Learned estimates of DFT results for possibly hypothetical materials (not simulated directly)

An O monovacancy (V<sub>O</sub>) in CaMoO<sub>4</sub> [I4<sub>1</sub>/a] was studied in ML-r²SCAN with HSE06 band edges (remark: further charges may be stable), where its charge-state transition level (+1/0) referenced to the VBM equals 3.65 eV. Within ML-r2SCAN, a PdCoO<sub>2</sub>/GaN(0001) stack is found to have an interfacial energy per unit area (γ<sub>int</sub>) of -1.58 J/m2.